Predictions of a model fitted to DFT for materials that may not exist

ML-DFT (r2SCAN) gives HoNd3O6 (space group Ia-3, No. 206) (temperature: 300) a mean lattice thermal conductivity with one isotope of each element at 300 K by the Boltzmann equation in r2SCAN of 8.8 W/(m K).